Formula; Space group; Functional; Remark; Result
BaAlSi4W4N8; C2/m; ML-r2SCAN, quasi-harmonic to first order; -; r2SCAN-calculated average linear thermal expansivity at room temperature 5.1 ppm/°C
In₀.₂₅Ga₀.₇₅P/GaAs₀.₈₇₅P₀.₁₂₅ interface on a (001) GaP substrate; -; ML-HSE06 with spin–orbit coupling; this method failed a lab check; valence band offset ΔEv (positive if lower in the second layer) -0.51 eV